Properties predicted by machine learning for possibly hypothetical materials

Task: estimate the ML-r2SCAN result for an amorphous SiO2/HfO2 gate stack with 3.6×10¹⁴ cations/cm² in its 50% Lu–50% Zr oxide dipole layer (remark: a learned potential made the glass; this method failed a lab check; the HfO2 is largely crystalline).
Answer: threshold shift -0.143 V

Q: What does ML-r2SCAN+rVV10 give for Fm-3m Ir(111) on P21 Te2O5(001) (remark: this method failed a lab check)?
A: The work of separation is 1.36 J/m².

Task: estimate the ML-r2SCAN+rVV10 result for bilayer NbSe2I2 (space group 12) (remark: this method failed a lab check).
Answer: work of separation 0.232 J/m²

Task: estimate the ML-r2SCAN+rVV10 result for Rb2S2Se3Si2Sn in No. 2 (remark: without LO-TO splitting).
Answer: highest zone-center phonon frequency 563 cm⁻¹

Task: estimate the ML-r2SCAN result for a neutral Al vacancy defect in Al3Ni2Sr in No. 63 (Al-rich).
Answer: formation energy 2.62 eV

Task: estimate the ML-r2SCAN result for a (10-1) slab of Ag2CuRh in No. 4.
Answer: adsorption energy of NH3 by r2SCAN -0.79 eV

Q: What does ML-r2SCAN give for SmCo3C in Pm-3m?
A: The resistivity at 300 K is 28.3 μΩ cm.

Task: estimate the ML-r2SCAN result for the (10-10) surface of SrSc2TiS6 in P-31m.
Answer: ionization potential 6.03 eV

Q: What does ML-r2SCAN with HSE06 band edges give for the β-Ga2O3(100)–NbO interface (remark: this method failed a lab check)?
A: The electron barrier is 0.46 eV.

Q: What does ML-r2SCAN give for a dilute Ag solute in Ni in Fm-3m?
A: The heat of solution from its element is 1.27 eV.

Q: What does ML-r2SCAN+rVV10 give for the GaSe monolayer/Ta2Se interface?
A: The unrelaxed work of separation is 0.28 J/m².

Q: What does ML-r2SCAN+rVV10 with HSE06 band edges give for monoclinic YTaO4(001) contacted by fcc Al(111) (remark: this method failed a lab check)?
A: The electron barrier is 0.81 eV.

Task: estimate the ML-r2SCAN result for the (01-12) surface of FeCoAs2 in P-3m1.
Answer: work function 4.89 eV

Task: estimate the ML-r2SCANh result for Cs2HfO12Te3 in No. 166.
Answer: static dielectric constant 13.7

Q: What does ML-r2SCAN+U give for UH12C8O6 in No. 2?
A: The formation energy is -0.79 eV per atom.

Task: estimate the ML-r2SCAN result for BaTa on amorphous ZrO2 (remark: a learned potential made the glass; this method failed a lab check).
Answer: effective work function 3.53 eV

Q: What does ML-HSE06 on a learned potential's paths give for C migration by the vacancy mechanism in NaBC in P-6m2 (path: the easiest)?
A: The migration barrier is 2.60 eV.

Task: estimate the ML-r2SCAN result for a (100) slab of AlCd2KTe4 in No. 2.
Answer: surface energy 0.17 J/m²

Q: What does ML-r2SCAN give for In7Rh in No. 225?
A: The plasma frequency is 6.73 eV.

Task: estimate the ML-HSE06 result for Zr on Hf's site in NaHf2(AsO4)3 in R-3c (remark: further charges may be stable).
Answer: transition level above valence band (0/-1) 5.44 eV

Task: estimate the ML-r2SCAN result for a dilute solid solution of titanium in bcc Nb.
Answer: heat of solution from its element 0.20 eV

Q: What does ML-r2SCAN give for a (001) slab of CaGe4Si4 in No. 139?
A: The work function is 4.09 eV.

Task: estimate the ML-HSE06 result for FeO6WZn2 in No. 14.
Answer: electronic permittivity 5.12

Q: What does ML-HSE06 + spin-orbit coupling give for an In0.125Al0.6875Ga0.1875N/Ga0.5Al0.5N heterostructure (substrate: AlN(0001)) (remark: this method failed a lab check)?
A: The electron barrier from the first layer into the second is 0.28 eV.